Provenance: each value below was estimated by a machine-learned model emulating the named method, and none was calculated or measured. Some random noise has been added.

With ML-estimated r²SCAN, the segregation energy (dopant energy at the best interface site minus that inside the semiconductor) for an interface between gold and germanium(001) containing an extra Zn atom between lattice sites (remark: an idealized interface) is -2.62 eV.
The predicted E$_{bind}$ (positive = bound) for neutral defects for a pair made of a vacancy on the O sublattice and Cu in an interstitial position (V$_\text{O}$–Cu$_\text{i}$) in fluorite cerium dioxide, using ML-estimated HSE, is 1.58 eV.
Turning to Nb in an interstitial position complexed with Nb in an interstitial position (Nb_i–Nb_i) in 3C-silicon carbide, the ML-estimated HSE binding energy for neutral defects (isolated defects minus complex) amounts to 3.0 eV.
With the ML-estimated r²SCAN functional, the relaxed adhesion energy (work per area to split the interface, minimized over which surface keeps the impurity) for molybdenum(110) on Co-terminated cobalt monosilicide (111) with S at an areal density of 11.1 nm^-2 where the two meet (remark: not checked against measurements) works out to about 0.76 J m⁻².
For the Mo-Re pair (Mo$_\text{Si}$–Re$_\text{Si}$) in ZrSiO$_{4}$ (#141), we find the ML-estimated HSE binding energy (positive if they attract) (between neutral defects) to be about 1.0 eV.
ML-estimated r²SCAN puts the relaxed interfacial work of separation for palladium(111) deposited over O at a coverage of 2/3 ML on osmium dioxide (110) (remark: not checked against measurements) at 1.74 J m⁻².
With exchange and correlation described by ML-estimated r²SCAN, the separation energy per unit area (after relaxation, impurity kept on the side that minimizes the energy) for an interface holding O at a dose of 2.5e14 cm^-2 between tantalum(110) and baddeleyite-type hafnium oxide (001) (remark: not checked against measurements) is 1.7 J m⁻².
The complex binding energy (neutral defects, energy cost of separating the pair) that ML-estimated HSE assigns to As on Ge's site next to interstitial H in diamond-cubic Ge (Fd-3m) is 0.3 eV.
Method: ML-estimated r2SCAN+rVV10; property: relaxed adhesion energy (work per area to split the interface, minimized over which surface keeps the impurity); structure: the cobalt(0001)-on-lanthanum oxyorthosilicate (100) interface carrying C at a dose of 2.9e14 cm^-2 (remark: this method failed a lab check: a work of adhesion's change between two substrates); value: 1.1 J m⁻².
Density functional theory with ML-estimated HSE puts the stepwise interstitial binding energy for one Pt atom in an interstitial position attached to a vacancy with four Sb on neighbouring lattice sites in diamond cubic silicon (remark: all defects neutral) at 1.9 eV.
Evaluating the binding energy E_b (> 0 is attractive) for neutral pair from neutral constituents for a vacancy of O next to interstitial S in rhombohedral LaAlO3 (R-3c) with ML-estimated HSE gives 8.35 eV.
As for the PC3V cluster in diamond-cubic Ge (Fd$\bar{3}$m), the total binding energy (energy released on assembling the neutral cluster from isolated neutral defects) with ML-estimated HSE comes out at about 1.86 eV.
As for the $\mathrm{Sr_{Ge}}$-$\mathrm{Sr_{Ge}}$ associate in Ge, the binding energy E$_{b}$ for neutral pair from neutral constituents (positive = bound) with ML-estimated HSE comes out at 2.3 eV.
Going by ML-estimated HSE, the pairing energy (neutral defects, isolated defects minus complex) for the Ag–Be complex (Ag_{Ge}–Be_{Ge}) in Ge should be about 0.8 eV.
